According to ML-rev-vdW-DF2, LiGa$_2$SiP (space group Cmcm, orthorhombic) has a magnetization M of 0.00 μB per atom. At the ML-HSE06 level, CdHf(BO$_3$)$_2$ (space group R$\bar{3}$, rhombohedral) shows a magnetization M of 0.00 μB per atom. According to ML-r²SCAN, La$_3$Si$_{10}$B$_6$Ru$_2$ (space group P3m1, trigonal) has a magnetization M of 0.00 μB per atom. According to ML-r²SCAN, Al$_5$U$_3$O$_{12}$ (space group P3m1, trigonal) has a magnetization M of 0.03 μB per atom. According to ML-r²SCAN, Rh$_4$PdB$_2$ (space group Ima2, orthorhombic) has a magnetization M of 0.00 μB per atom. According to ML-r²SCAN, Sr$_3$Ca$_3$Cu$_2$Ag$_2$O$_{18}$ (space group Immm, orthorhombic) has a magnetization M of 0.00 μB per atom. According to ML-r2SCANh, ScPm$_{17}$Bi$_6$O$_{36}$ (space group P1, triclinic) (remark: 4f moments left out) has a magnetization M of 0.00 μB per atom. According to ML-HSE06, Sb$_4$Ti$_4$O$_{10}$(BO$_4$)(AsO$_4$) (space group P$\bar{1}$, triclinic) has a magnetization M of 0.00 μB per atom. According to ML-r²SCAN, Mn$_2$RhRu (space group P4/mmm, tetragonal) has a magnetization M of 0.74 μB per atom. According to ML-HSE06, K$_3$MoO$_5$ (space group P4/nmm, tetragonal) has a magnetization M of 0.00 μB per atom. According to ML-r²SCAN, Sb$_2$Zn$_3$Sr$_5$ (space group P1, triclinic) has a magnetization M of 0.00 μB per atom. At the ML-r2SCAN+U level, Sr$_7$Mn$_5$Al$_4$O$_{16}$ (space group P$\bar{4}$m2, tetragonal) shows a magnetization M of 0.00 μB per atom. According to ML-r2SCAN+rVV10, Pb$_2$Ca$_3$Bi$_2$Cu$_4$O$_{12}$ (space group I4/mmm, tetragonal) has a magnetization M of 0.00 μB per atom. According to ML-r2SCAN+rVV10, SrAg$_3$GaSe$_4$ (space group C2/m, monoclinic) has a magnetization M of 0.00 μB per atom. At the ML-r²SCAN level, YNb$_2$BiO$_8$ (space group P2$_1$2$_1$2$_1$, orthorhombic) shows a magnetization M of 0.00 μB per atom. According to ML-r²SCAN, YScCr$_2$Ge$_2$C (space group Cm, monoclinic) has a magnetization M of 0.00 μB per atom.